| crystal | space group | theory | average electron effective mass [m_0] |
|---|---|---|---|
| triclinic Ni4MnO6 | P-1, no. 2 | ML-r²SCAN+U | 2.13 |
| Ca3Co4As6O24 | P-1 | ML-r²SCAN+U | 24.8 |
| double perovskite Ba2InTaO6 | - | ML-r²SCAN+rVV10 | 1.98 |
| Sr3CaSn4O12 | P1 | ML-r²SCAN+rVV10 | 0.36 |
| triclinic FrCr3P6Te2O24 | P1, no. 1 | ML-r²SCAN+U | 13.8 |
| tetragonal ordered Sr3Ge2Sb3.5P0.5 | I-42d, no. 122 | ML-r²SCAN+rVV10 | 0.45 |
| monoclinic Cu2CdGeTe2S2 | C2, no. 5 | ML-r²SCAN+rVV10 | 0.117 |
| orthorhombic GaCl2F | Immm, no. 71 | ML-r²SCAN+U+rVV10 | 0.49 |
| orthorhombic LaBaH5 | Cmcm, no. 63 | ML-r2SCAN | 0.69 |
| tetragonal RbBa2Cr2F11 | I4/mmm, no. 139 | ML-r²SCAN+U | 5.2 |
| tetragonal Cs9Tl2PCl16 | P4/ncc, no. 130 | ML-r²SCAN+rVV10 | 3.2 |
| RbTlTiO3 | Cmcm | ML-r2SCAN | 1.25 |
| monoclinic C18H8Li3Br3O3 | C2/c, no. 15 | ML-r²SCAN+rVV10 | 5.7 |
| monoclinic Ba2NiIrO6 | P21/c, no. 14 | ML-r²SCAN+U | 5.9 |
| CaAlIO6 | P-31c | ML-r2SCAN | 0.72 |
| monoclinic C8H14INO2Si | P21, no. 4 | ML-r²SCAN+rVV10 | 7.7 |
| orthorhombic Cd2SiS4 | Ama2, no. 40 | ML-r²SCAN+rVV10 | 0.28 |
| orthorhombic Sr2Mn5Be2O9 | Fmm2, no. 42 | ML-r²SCAN+U | 0.45 |
| monoclinic C2H4NaO6As | P2/c, no. 13 | ML-r²SCAN+rVV10 | 2.39 |
| monoclinic ordered Sr0.5Ca0.5ErLaO4 | P21, no. 4 | ML-r²SCAN, over all directions | 1.70 |
| LiCoF4 | I41md | ML-r²SCAN+U | 25.1 |
| rhombohedral CsAg2GdCl6 | R3, no. 146 | ML-r²SCAN+rVV10 | 12.0 |
| triclinic BeSiB2S6 | P1, no. 1 | ML-r²SCAN+rVV10 | 0.55 |
| orthorhombic La2AlSe2Br2F3 | Immm, no. 71 | ML-r2SCAN | 0.92 |